Estimates, from a fitted model

# ML-estimated incompressibility [GPa]
Cu3 F15 K1 Sr4 | 64
As4 H4 I1 N1 S6 | 15.8
Ti₂GeC₀.₂₇N₀.₇₃ | 182
K2Se0.9S0.1Br6 | 16.6
K3Fe2B9O17 | 54
Al7 Se10 | 42.3
Im-3 YCo4P12 | 153
Ho1 Sc2 | 50
Bi4 Hf1 Te8 | 36.7
Al1 Ho1 La2 O10 Zr2 | 159
Al13 C2 | 95
Zn₀.₉Hg₀.₁ | 68
WOBr2 | 32.2
Cs1 S2 Y1 | 46.1
Mg2 O1 | 85